Surrogate-model predictions

With ML-estimated r2SCAN+rVV10, we obtain for Pnma SrRuO3(010) on P63/mmc Tl(0001) a work per unit area to separate the interface into two free surfaces of 1.34 J/m2.
With ML-estimated r2SCAN+rVV10, we obtain for a NiSi(011)/HfSe$_{2}$(0001) junction (remark: this method failed a lab check: work of separation) a work per unit area to separate the interface into two free surfaces of 0.59 J/m2.